In place of calculations or measurements, all entries below give a machine-learned model's estimate of what the named method would yield. Some random noise has been added.

The value we adopt for the ML-predicted DFT-HSE06 binding energy (positive if bound) for neutral pair from neutral constituents of a Na–Ge defect pair (Na_i–Ge_Cu) in cuprite (Cu2O) is 0.8 eV.
In the case of a single Se atom replacing Ge at the interface of Ge(111) with an overlayer of Bi (remark: an idealized interface), the best-site segregation energy from ML-predicted DFT-r2SCAN is -1.8 eV.
Turning to Sb_Ge–Mn_Ge in germanium, the ML-predicted DFT-HSE06 pair binding energy (neutral defects, isolated defects minus complex) amounts to about 1.33 eV.
The entry for the Ru(0001)/rutile-structured OsO$_{2}$(110) stack with 11.6 atoms/nm² of H between the layers (remark: not checked against measurements) records the ML-predicted DFT-r2SCAN impurity-modified work of separation as about 1.2 J m-2.
Based on ML-predicted DFT-r2SCAN, the interface segregation energy (referenced to the dopant inside the semiconductor, negative if the best interface site attracts it) for an extra F atom between lattice sites at the Zr$_{2}$Si/Si(111) interface (remark: an idealized interface) is estimated at -1.98 eV.
ML-predicted DFT-r2SCAN puts the separation energy per unit area (after relaxation, impurity kept on the side that minimizes the energy) for Bi(0001) on N-terminated TaN(10$\bar{1}$2) (tungsten carbide type) with 10.7 atoms/nm² of Cl where the two meet (remark: not checked against measurements) at 0.6 J m-2.
Next is S incorporated on the C sublattice neighboring S incorporated on the C sublattice in zinc-blende SiC, where ML-predicted DFT-HSE06 puts the binding energy (positive if they attract) (between neutral defects) at 0.96 eV.
Here the binding energy E_b for neutral pair from neutral constituents (positive if bound) for Hf on Ge's site next to In on Ge's site in diamond-cubic Ge (Fd-3m) is given by ML-predicted DFT-HSE06 as about -0.4 eV.
If you need the interfacial segregation energy (energy at the preferred interface site, taking the semiconductor interior as zero) for a single As atom replacing Si in the interfacial region of V (bcc)/SiGe(110) (remark: an idealized interface), ML-predicted DFT-r2SCAN gives -1.6 eV.
Method: ML-predicted r²SCAN+rVV10; property: film-substrate work of separation (including relaxation, with the impurity remaining on the surface where it is more stable); structure: the In(101)-on-rock salt-structured VC(110) interface carrying 0.25 ML of B (remark: this method has passed no lab check, and failed one on pairs that react); value: about 1.78 J m-2.
This section concerns a single Al atom replacing Ge sitting between the Ir$_{2}$Si film and the Ge(111) surface (remark: an idealized interface), whose segregation energy (dopant energy at the best interface site minus that inside the semiconductor) in ML-predicted DFT-r2SCAN is -0.9 eV.
The table lists the ML-predicted DFT-r2SCAN segregation energy (energy change on moving the dopant from inside the semiconductor to its most stable interface site) for a single As atom replacing Si at the boundary between Si(100) and a film of EuSi$_{2}$ (remark: an idealized interface) as -1.4 eV.
Method: ML-predicted DFT-r2SCAN; property: segregation energy (best interface site versus semiconductor bulk, negative values favour pile-up); structure: an extra H atom between lattice sites at the buried interface of Er (hcp)-covered Si(110) (remark: an idealized interface); value: -2.1 eV.
